Read every value below as a machine-learned estimate of what the stated method would give, not as a calculation or measurement. Some random noise has been added.

For the relaxed work of separation of Ta2C(01-12) (anti-CdI2 type) coated with Zn(0001), with chromium impurities at 4.4e14 cm⁻² at the boundary (remark: this method has passed no lab check, and failed one on pairs that react), ML-estimated r²SCAN+rVV10 yields 3.57 J/m^2.
Within the ML-estimated r²SCAN+rVV10 approximation, the relaxed film-substrate work of separation for the Cr(110)/Na2O(111) (antifluorite type) stack with 0.56 ML of oxygen between the layers (remark: this method failed a lab check: a work of adhesion's change between two substrates) takes the value 0.6 J/m^2.
According to ML-estimated r²SCAN+rVV10, the work of adhesion (energy per area to part the interface into relaxed surfaces, leaving the impurity where the energy is lower) for the interface between Cu(111) and LaScO3(100) (orthorhombic perovskite type) containing 5.1e14 hydrogen atoms per square centimetre (remark: this method failed a lab check: a work of adhesion's change between two substrates) equals about 1.0 J/m^2.
In the ML-estimated r²SCAN+rVV10 description of the Cr(110)-on-Ta2C(0001) (anti-CdI2 type) interface carrying 4.4 nitrogen atoms per square nanometre (remark: this method has passed no lab check, and failed one on pairs that react), the work of separation after relaxation is 5.0 J/m^2.
Entry for the Li(110)/AlN(11-20) (wurtzite type) stack with 7.5 atoms/nm² of fluorine between the layers (remark: this method failed its lab check): ML-estimated r²SCAN+rVV10 relaxed adhesion energy (work per area to split the interface, minimized over which surface keeps the impurity) = about 2.0 J/m^2.
The ML-estimated DFT-r2SCAN work of separation (relaxed separated slabs minus the joined interface, per unit area, with the impurity on its preferred side) for the In(101)-on-NaF(001) (rock salt type) interface carrying 3.5e14 magnesium atoms per square centimetre (remark: not checked against measurements) is about 0.5 J/m^2.
Applied to an overlayer of Ag(111) on N-ended Ta2N(11-21) (ε-Fe2N type) with 3.9 oxygen atoms per square nanometre at the buried interface (remark: this method has passed no lab check, and failed one on pairs that react), ML-estimated r²SCAN+rVV10 gives the relaxed work of separation (cost per unit area of detaching the film, with the impurity on the more favourable face) as 1.0 J/m^2.
Entry for Au(001)/WB(112) (α-MoB type) with carbon at a dose of 1.3e15 cm^-2 between film and substrate (remark: not checked against measurements): ML-estimated DFT-r2SCAN interfacial work of separation = about 0.9 J/m^2.
We consider the Ti(0001)/Bi2O3(-101) (bismite type) stack with a sheet density of 3.3e14 hydrogen atoms per cm² between the layers (remark: not checked against measurements), for which the ML-estimated DFT-r2SCAN work of separation is 4.4 J/m^2.
If you need the work of separation (relaxed, with the impurity staying on whichever surface gives the lower energy) for MgTiO3(10-14) (ilmenite type) covered first with sulfur at a dose of 6.7e14 cm^-2 and then with Ni(001) (remark: this method failed a lab check: a work of adhesion's change between two substrates), ML-estimated r²SCAN+rVV10 gives 0.6 J/m^2.
Result for the interface between Pd(001) and ZrO2(101) (tetragonal zirconia structure) containing 5.5 atoms/nm² of silicon (remark: this method failed a lab check: a work of adhesion's change between two substrates), ML-estimated r²SCAN+rVV10 level, work of separation (relaxed, with the impurity staying on whichever surface gives the lower energy): about 0.62 J/m^2.
Our ML-estimated DFT-r2SCAN estimate of the work of separation (relaxed separated slabs minus the joined interface, per unit area, with the impurity on its preferred side) for the Ir(111)/RuB2(110) (ruthenium diboride type) interface after the addition of 0.55 ML of carbon (remark: not checked against measurements) is 2.8 J/m^2.
